Values estimated by a neural network for materials that may not exist (not simulated directly).

## Ag3F8Pt (#21)
ML-r2SCAN meta-GGA results
plasma frequency: 0.68 eV

## Ca11Ga7Sc2Sn6 (#160)
ML-r2SCAN meta-GGA results
plasma frequency: 1.66 eV

## AuBa2Rh3Zn4 (#115)
ML-r2SCAN meta-GGA results
plasma frequency: 3.20 eV

## BaRu3Si2 (#191)
ML-r2SCAN meta-GGA results
plasma frequency: 4.54 eV

## Ga3Li2Sm5Zr4 (#140)
ML-r2SCAN meta-GGA results
plasma frequency: 1.75 eV

## CaHo2Te3 (#137)
ML-r2SCAN meta-GGA results
plasma frequency: 4.14 eV

## Cd3HfMoNi7 (#227)
ML-r2SCAN meta-GGA results
plasma frequency: 2.57 eV

## AlAu4La2Zn3 (#115)
ML-r2SCAN meta-GGA results
plasma frequency: 4.35 eV

## Ni43Au14Al2 (P-3)
ML-r2SCAN meta-GGA results
plasma frequency: 4.03 eV

## Ag4Au3Ga2Si12 (#166)
ML-r2SCAN meta-GGA results
plasma frequency: 3.05 eV

## AsAuSr2 (#38)
ML-r²SCAN+rVV10 results
plasma frequency: 0.66 eV

## Bi2CoTi8 (#71)
ML-r2SCAN meta-GGA results
plasma frequency: 1.65 eV

## GeMn2Ru (#123)
ML-r2SCAN meta-GGA results
plasma frequency: 3.60 eV

## N24Re12Sc3TaTi8 (#38)
ML-r2SCAN meta-GGA results
plasma frequency: 2.07 eV

## NiInOAs (P4/nmm)
ML-r2SCAN meta-GGA results
plasma frequency: 4.44 eV

## InPd2Y2 (#15)
ML-r2SCAN meta-GGA results
plasma frequency: 2.95 eV

## Cu2NiS6W (#4)
ML-r2SCAN meta-GGA results
plasma frequency: 0.68 eV

## Zn2Mo3Ir3Pt2Au2 (P2)
ML-r2SCAN meta-GGA results
plasma frequency: 3.73 eV

## As2GaLi9 (#123)
ML-r2SCAN meta-GGA results
plasma frequency: 3.91 eV

## CoReTa2 (#225)
ML-r2SCAN meta-GGA results
plasma frequency: 3.78 eV

## GaRhTa (#44)
ML-r²SCAN+rVV10 results
plasma frequency: 4.19 eV

## GaNi2Ta (#225)
ML-r2SCAN meta-GGA results
plasma frequency: 4.13 eV

## Al3GdRu5YZn (#187)
ML-r2SCAN meta-GGA results
plasma frequency: 3.63 eV

## Ca2Mg4Al3In3Pd3Au3 (P-1)
ML-r2SCAN meta-GGA results
plasma frequency: 4.71 eV

## HfCoRu2C (P4/mmm)
ML-r2SCAN meta-GGA results
plasma frequency: 2.94 eV

## CaCu2O4 (#160)
ML-r2SCAN meta-GGA results
plasma frequency: 1.20 eV

## As2Hf3 (#62)
ML-r2SCAN meta-GGA results
plasma frequency: 2.27 eV

## Pt6ScTi5 (#71)
ML-r2SCAN meta-GGA results
plasma frequency: 3.44 eV

## Cu5GaZr6 (#65)
ML-r2SCAN meta-GGA results
plasma frequency: 2.75 eV

## CaCoH6Mg (#129)
ML-r²SCAN, from the Fermi surface results
⟨ħω_p⟩: 2.40 eV

## Pd14SbY (#123)
ML-r2SCAN meta-GGA results
plasma frequency: 3.45 eV

## AlIn2Ni2PdPt18 (#6)
ML-r2SCAN meta-GGA results
plasma frequency: 3.60 eV